## TmOF (space group R-3m, #166)
ML-r2SCAN results
static dielectric constant: 12.2